Task: estimate the ML model of a dielectric-dependent hybrid + SOC result for an YInO<sub>3</sub>/Ba<sub>0.5</sub>Ca<sub>0.5</sub>Sn<sub>0.25</sub>Ge<sub>0.75</sub>O<sub>3</sub> heterostructure on LaScO<sub>3</sub>(001) (remark: this method failed a lab check).
Answer: ΔE<sub>v</sub> (YInO<sub>3</sub> relative to Ba<sub>0.5</sub>Ca<sub>0.5</sub>Sn<sub>0.25</sub>Ge<sub>0.75</sub>O<sub>3</sub>) 0.29 eV

Task: estimate the ML model of a dielectric-dependent hybrid + SOC result for a BaHf<sub>x</sub>Sn<sub>1−x</sub>O<sub>3</sub> (x = 0.5)/LaSc<sub>x</sub>In<sub>1−x</sub>O<sub>3</sub> (x = 0.25) heterostructure on KTa<sub>0.75</sub>Sb<sub>0.25</sub>O<sub>3</sub>(001) (remark: this method failed a lab check).
Answer: ΔE<sub>v</sub> (BaHf<sub>0.5</sub>Sn<sub>0.5</sub>O<sub>3</sub> relative to LaSc<sub>0.25</sub>In<sub>0.75</sub>O<sub>3</sub>) -0.65 eV

Task: estimate the ML model of a dielectric-dependent hybrid + SOC result for Sr0.5Ca0.5HfO3/PbTiO3 on CaHfO3(001) (remark: this method failed a lab check).
Answer: ΔE<sub>v</sub> (Sr<sub>0.5</sub>Ca<sub>0.5</sub>HfO<sub>3</sub> relative to PbTiO<sub>3</sub>) -1.60 eV

Task: estimate the ML model of a dielectric-dependent hybrid + SOC result for a PbHf<sub>x</sub>Sn<sub>1−x</sub>O<sub>3</sub> (x = 0.75)/PbSn<sub>x</sub>Ti<sub>1−x</sub>O<sub>3</sub> (x = 0.5) heterostructure on LaGa<sub>0.25</sub>Sc<sub>0.75</sub>O<sub>3</sub>(001) (remark: this method failed a lab check).
Answer: ΔE<sub>v</sub> (PbHf<sub>0.75</sub>Sn<sub>0.25</sub>O<sub>3</sub> relative to PbSn<sub>0.5</sub>Ti<sub>0.5</sub>O<sub>3</sub>) -0.06 eV